Q: What does ML-r²SCANh give for Mg₃Lu₂Ge₃O₁₂ [Ia-3d]?
A: The static permittivity is 17.1.